These calculated values have been blurred a little, so none is exact.

Approximate r2SCAN+rVV10 with HSE06 band edges valence band offset Ev(SrCl2) − Ev(BaSiF6) for R-3m BaSiF6(10-10) covered by Fm-3m SrCl2(110): 3.8 eV.
The approximate DFT-HSE06 functional places the complex binding energy (neutral defects, > 0 is attractive) for a complex of an O vacancy and H in an interstitial position in ordered Hf0.5Zr0.5O2 (Pc, monoclinic, an ordered alloy) (remark: the atom fills the vacancy) at 2.79 eV.
As for TiSi on Si(111), with segregated S (remark: this method failed its lab check), the Schottky barrier to the valence band with approximate r2SCAN with HSE06 band edges comes out at 0.7 eV.
Question: For C substituting for Ge or Si at the interface between Si0.5Ge0.5 and the Ge(001) substrate (0.78×10¹⁴ per cm²) (remark: the alloy is an ordered stand-in), what is the segregation energy relative to bulk germanium in approximate DFT-r2SCAN? Answer: -0.26 eV.
For the charge-state transition level (+2/+1) referenced to the VBM of a complex of Sr incorporated on the Hf sublattice and Ti incorporated on the Hf sublattice in ferroelectric orthorhombic HfO2 (remark: the host may rearrange around Sr_Hf–Ti_Hf(+2); the host may rearrange around Sr_Hf–Ti_Hf(+1)), approximate DFT-r2SCAN yields -0.35 eV.
Approximate r2SCAN+rVV10 | P4/mmm FePt(001) on P63/mcm Hf5Al3N(10-10) | work of separation per unit area | about 5.04 J/m2
We consider a Σ19(116) grain boundary in W with B in hole 2, for which the approximate r2SCAN (Ansatz, on a learned potential's structure, coarse mesh) segregation energy per point defect is -3.5 eV.
Here the conduction band offset Ec(InOCl) − Ec(BN) for InOCl on BN is given by approximate r2SCAN+rVV10 with HSE06 band edges as -3.63 eV.
Evaluating the Schottky barrier to the valence band for the HfRh3–BAs(001) interface (remark: this method failed its lab check) with approximate r2SCAN with HSE06 band edges gives 0.23 eV.
The predicted charge-state transition level (+2/0) referenced to the VBM for a complex of Cd incorporated on the Ga sublattice and a P vacancy in zinc-blende GaP (F-43m, cubic), using approximate DFT-HSE06, is 0.69 eV.
Question: For Be on Si's site next to Cl on C's site in 4H-SiC (P63mc), what is the complex binding energy (neutral defects, > 0 is attractive) in approximate DFT-HSE06? Answer: about 6.8 eV.
As for a complex of La incorporated on the Al sublattice and Zn incorporated on the Al sublattice in sapphire (Al2O3) (remark: the host may rearrange around La_Al–Zn_Al(+2)), the charge-state transition level (+2/+1) under the CBM with approximate DFT-HSE06 comes out at about 7.48 eV.
